A fitted model's guesses for materials that may not exist

Within ML-r2SCAN+rVV10 with HSE06 band edges, Co(0001) deposited on ThO2(110) (fluorite structure) is found to have an n-SBH of 2.95 eV. amorphous ZrO2–Ta2O5–Bi2O3 (80.2 mol% ZrO2, 11.4 mol% Ta2O5, 8.4 mol% Bi2O3) was studied in ML-r2SCAN+rVV10 (remark: a learned potential made the glass), where its E_form equals -3.27 eV per atom. Within ML-HSE, Rb2Bi2Ga2O7 [I4/mmm, #139] is found to have an estimated energy band gap of 3.79 eV. Within ML-RPBE, the (111) surface plane of TiCrSi [P4/nmm, #129] is found to have a RPBE adsorption energy of N of -1.56 eV. amorphous TiO2–Ta2O5 (68.4 mol% TiO2, 31.6 mol% Ta2O5) was studied in ML-r2SCAN with HSE06's shift (remark: a learned potential made the glass; this method failed a lab check), where its estimated Tauc bandgap E_g equals 4.21 eV. The Nd_{Sr} defect in Sr4Hf3TiO12 [P-1, #2] (Δμ at the growth limit of lowest defect ΔH_f) was studied in ML-r2SCAN with HSE06 band edges (remark: further charges may be stable), where its formation energy with the Fermi level at midgap equals -1.60 eV. amorphous Si59B41 oxynitride with 10% N was studied in ML-r2SCAN+rVV10 (remark: a learned potential made the glass), where its E_form equals -2.58 eV per atom. Ag6P4S9 [P1, #1] was studied in an ML model of an optimally tuned hybrid with spin-orbit coupling, where its estimated energy band gap equals 2.71 eV. GaAs0.5Sb0.5/GaAs0.375Sb0.625 on InP(001) was studied in ML-HSE06 with spin–orbit coupling (remark: this method failed a lab check), where its conduction band lineup (GaAs0.375Sb0.625 measured from GaAs0.5Sb0.5) equals 0.06 eV. Within ML-r²SCAN, the (001) surface plane of Y4Pt3Ga [Pmm2, #25] is found to have a surface energy σ of 0.98 J/m2. Pd5Sn2 [Ibam, #72] was studied in ML-r²SCAN, where its bulk modulus B equals 147 GPa. The (021) surface of AuFe6Co5 [Cmmm] was studied in ML-r²SCAN, where its E_vac − E_F equals 4.24 eV.